crystal  symmetry  system  method  remark  result
RbGdSe2  R-3m  (10-14) surface, from the bulk band edges  ML-r²SCAN+rVV10  -  ionization energy 4.78 eV
CuMg2As2O8  No. 2  -  ML-r²SCAN  -  estimated VBM–CBM gap 1.87 eV
non-crystalline B–Hf–O (27.3 at.% B, 10.6 at.% Hf and 62.1 at.% O)  -  -  ML-r²SCAN  a learned potential made the glass  static dielectric constant 7.10
Fe3MnY4O12  No. 14  -  ML-r²SCAN  -  modulus of rigidity (G) 80 GPa
Ag (110)/ML SnSe  -  -  ML-r²SCAN+rVV10 with HSE06 band edges  this method failed a lab check  barrier height ΦBn 0.58 eV
junction between GaAs and In0.125Ga0.875As0.875Sb0.125, pseudomorphic on GaAs(001)  -  -  ML-HSE06 with spin–orbit coupling  this method failed a lab check  CBO (In0.125Ga0.875As0.875Sb0.125 − GaAs) -0.14 eV
SnRhCoS4  No. 74  -  ML-HSE  -  estimated VBM–CBM gap 1.11 eV
La2BiO2 (103)/Ca2Pt3O8 (0001)  -  -  ML-r²SCAN+rVV10  this method failed a lab check  work of separation 1.45 J m-2